| crystal | space group | system | theory | remark | result |
|---|---|---|---|---|---|
| monoclinic Al4TiO8 | C2/m | nickel-on-titanium substitution, at the defect's most favorable μ limit | ML-r²SCAN with HSE06 band edges | further charges may be stable | formation energy (E_F = E_g/2) 1.57 eV |
| rhombohedral BaMg2(PO4)2 | R-3 | antisite phosphorus on the magnesium sublattice, at the defect's most favorable μ limit | ML-r²SCAN with HSE06 band edges | further charges may be stable | formation energy (E_F = E_g/2) 2.12 eV |
| hexagonal U3CrSb5 | P63/mcm | - | ML-r2SCAN | - | electrical resistivity at 300 K 62 μΩ-cm |
| rhombohedral SrBa(CO3)2 | R-3 | - | ML-r2SCAN | - | direction-averaged phonon thermal conductivity of the isotopically pure crystal at 300 K from the Boltzmann transport equation with r2SCAN 1.07 W m⁻¹ K⁻¹ |